Properties predicted by machine learning (not simulated directly).

Cr2OF3 (Amm2) by ML-r²SCAN+U -> sound velocity vT (shear mode) 3.42 km s⁻¹